Surrogate-model predictions.

With ML-DFT-r2SCAN, we obtain for Ni<sub>2</sub>MgO<sub>3</sub> (space group Pmmn) an elastic constant (C12) of 110 GPa.
With ML-DFT-r2SCAN, we obtain for Dy<sub>4</sub>Sc<sub>3</sub>Fe<sub>2</sub> (space group P2/m) an elastic constant (C12) of 33 GPa.
With ML-DFT-r2SCAN, we obtain for La4SnBi2 (space group I-42d) an elastic constant (C12) of 27 GPa.
Calculations on Mo5Sb4 (space group I4/m) with ML-DFT-r2SCAN yield an elastic constant (C12) of 88 GPa.
Calculations on Sb<sub>2</sub>Pt<sub>3</sub>GaAl<sub>4</sub> (space group P-4m2) with ML-DFT-r2SCAN yield an elastic constant (C12) of 93 GPa.
With ML-r²SCAN+rVV10, we obtain for AlTl<sub>4</sub>In<sub>3</sub>Se<sub>6</sub>S<sub>2</sub> (space group Cc) an elastic constant (C12) of 17 GPa.
With ML-DFT-r2SCAN, we obtain for Mn<sub>3</sub>Fe<sub>8</sub>Ge<sub>5</sub> (space group Pm-3m) an elastic constant (C12) of 112 GPa.
Calculations on TaRhPd (space group Cmcm) with ML-DFT-r2SCAN yield an elastic constant (C12) of 214 GPa.
With ML-r²SCAN+rVV10, we obtain for RbNaLu<sub>2</sub>MnCoSe<sub>6</sub> (space group P2<sub>1</sub>) an elastic constant (C12) of 24 GPa.
Calculations on TbErIn<sub>2</sub>Au<sub>2</sub> (space group Pm-3m) with ML-DFT-r2SCAN yield an elastic constant (C12) of 64 GPa.
Calculations on CuZn<sub>2</sub> (space group Fd-3m) with ML-DFT-r2SCAN yield an elastic constant (C12) of 87 GPa.
Calculations on Ca<sub>2</sub>Y<sub>6</sub>Si<sub>12</sub>Mo<sub>9</sub>Pd (space group Pnma) with ML-DFT-r2SCAN yield an elastic constant (C12) of 89 GPa.
Calculations on Sm<sub>3</sub>Zn<sub>4</sub>Ga<sub>2</sub> (space group C2/m) with ML-DFT-r2SCAN yield an elastic constant (C12) of 46 GPa.
Calculations on Ce<sub>3</sub>RbC (space group Pm-3m) with ML-DFT-r2SCAN yield an elastic constant (C12) of 12 GPa.
Calculations on Cu<sub>2</sub>GeSe<sub>4</sub> (space group I-42m) with ML-r²SCAN+rVV10 yield an elastic constant (C12) of 38 GPa.
Calculations on Zr<sub>2</sub>Mg<sub>3</sub>Ag (space group P4mm) with ML-DFT-r2SCAN yield an elastic constant (C12) of 30 GPa.
With ML-r²SCAN+rVV10 and HSE06, we obtain for Na6CoSe4 (space group P-3m1) an elastic constant (C12) of 22 GPa.
Calculations on La4Ru3 (space group I-43m) with ML-DFT-r2SCAN yield an elastic constant (C12) of 50 GPa.
Calculations on Ba<sub>3</sub>PtIn<sub>3</sub>Si<sub>2</sub> (space group P-62m) with ML-DFT-r2SCAN yield an elastic constant (C12) of 32 GPa.
Calculations on Ba<sub>2</sub>Ag<sub>2</sub>TeSeF<sub>2</sub> (space group P1) with ML-DFT-r2SCAN yield an elastic constant (C12) of 31 GPa.
Calculations on Ru<sub>6</sub>NbBi<sub>2</sub> (space group P-62m) with ML-DFT-r2SCAN yield an elastic constant (C12) of 135 GPa.
Calculations on NbIrSe4 (space group Pmn21) with ML-r²SCAN+rVV10 yield an elastic constant (C12) of 41 GPa.
Calculations on Li<sub>3</sub>TaO<sub>4</sub> (space group Pmn2<sub>1</sub>) with ML-DFT-r2SCAN yield an elastic constant (C12) of 50 GPa.
With ML-DFT-r2SCAN, we obtain for Ga<sub>5</sub>P<sub>3</sub>Te<sub>2</sub>S (space group Pmm2) an elastic constant (C12) of 14 GPa.
With ML-DFT-r2SCAN, we obtain for Sc<sub>4</sub>PtAl (space group P-6m2) an elastic constant (C12) of 65 GPa.
With ML-DFT-r2SCAN, we obtain for Th<sub>2</sub>Gd<sub>12</sub>P<sub>7</sub> (space group P-6) an elastic constant (C12) of 49 GPa.
Calculations on Hf<sub>3</sub>Al<sub>2</sub>Ir<sub>3</sub>S (space group P-42m) with ML-DFT-r2SCAN yield an elastic constant (C12) of 143 GPa.
With ML-DFT-r2SCAN, we obtain for Ag<sub>7</sub>PdF<sub>12</sub> (space group P-1) an elastic constant (C12) of 48 GPa.
Calculations on Cr<sub>2</sub>SnNiSe<sub>8</sub> (space group P1) with ML-r²SCAN+U yield an elastic constant (C12) of 22 GPa.
Calculations on Hf<sub>5</sub>ZrRh<sub>5</sub> (space group C2/m) with ML-DFT-r2SCAN yield an elastic constant (C12) of 137 GPa.
Calculations on YInAgGa (space group R3m) with ML-DFT-r2SCAN yield an elastic constant (C12) of 56 GPa.
With ML-DFT-r2SCAN, we obtain for MgCd4O5 (space group P-6m2) an elastic constant (C12) of 116 GPa.